Surrogate-model predictions for real and hypothetical materials (not simulated directly)

a-Ta61Sb31Ge8 by ML-r2SCAN+rVV10 (remark: a learned potential made the glass) => mean coordination 10.1